Estimated by a model fitted to DFT

Calculations on a single Si atom replacing B adjacent to one As atom in place of a host N atom in hexagonal BN with estimated HSE06 yield a charge-conserving binding energy for As_N(0) + Si_B(-1) → As_N–Si_B(-1) of 1.24 eV.
With ML-estimated hybrid DFT (HSE06), we obtain for a vanadium interstitial defect adjacent to a lithium interstitial defect in gallium mononitride a binding energy Eb (isolated defects minus complex) for EF at midgap of -0.65 eV.